Calculated results with some random noise added

Task: estimate the approximate HSE06 result for Au substituting for Si next to an extra, interstitial C atom in silicon (remark: Au_Si–C_i(-1) can rearrange into a lower defect; Au_Si–C_i can rearrange into a lower defect).
Answer: 0/-1 level relative to the VBM 1.17 eV

Q: What does approximate HSE06 give for a vacant O site beside substitutional W on the Hf sublattice in monoclinic HfO2 in P21/c?
A: The energy of the +3/+2 transition above the valence band top is 3.47 eV.

Q: What does approximate HSE06 give for magnesium in place of one aluminum atom paired with a missing nitrogen atom in wurtzite AlN?
A: The location of ε(+1/0) above the valence band edge is 1.25 eV.

Q: What does approximate HSE06 give for an extra, interstitial H atom paired with a H atom at an interstitial site in bulk hexagonal BN?
A: The 0/-2 charge-state transition energy above the VBM is 5.07 eV.

Q: What does approximate HSE06 give for Hf occupying one Al site next to Hf occupying one Al site in alpha-Al2O3?
A: The transition level above valence band (+1/0) is 6.09 eV.

Task: estimate the approximate HSE06 result for B on Si's site next to interstitial O in 4H-SiC (remark: B_Si–O_i can rearrange into a lower defect).
Answer: (0/-1) level measured from the valence band maximum 0.88 eV

Task: estimate the approximate HSE06 result for C substituting for O paired with a S atom occupying an O site in alpha-quartz SiO2 (remark: the host may rearrange around C_O–S_O(+2)).
Answer: ε(+2/+1) referenced to the valence band edge 1.46 eV